Surrogate-model predictions

At the estimated r²SCAN+rVV10 level, hexagonal Ru2B3(10-11) on an orthorhombic Zr3AlN(001) substrate shows a work of separation of 4.09 J m⁻².